{"formula": "Ba6SrZr(BO3)6", "sg": "R-3, #148", "case": "Nd substituting for Ba (NdBa)", "xc": "ML-DD-RSH-CAM", "remark": "further charges may be stable; 4f levels left out", "transition level above valence band (+1/0) [eV]": 6.33}
{"formula": "RbAg3S2", "sg": "C2/m, #12", "case": "Cl substituting for S (ClS)", "xc": "ML-DD-RSH-CAM", "remark": "further charges may be stable", "transition level above valence band (+1/0) [eV]": 1.54}